# Properties predicted by machine learning for known or invented materials (not calculations)

BaPdSc$_2$ (R3m); ML-r2SCAN; rms Fermi velocity 2.71 ×10⁵ m/s